# Predictions of a model fitted to DFT

Y2Zr (Cmcm) | ML-DFT (r2SCAN) | ρλ 21 ×10⁻¹⁶ Ω m²
Tm$_{8}$SbAs$_{7}$ (Fm$\bar{3}$m, no. 225) | ML-r2SCAN+rVV10 | Young's modulus 145 GPa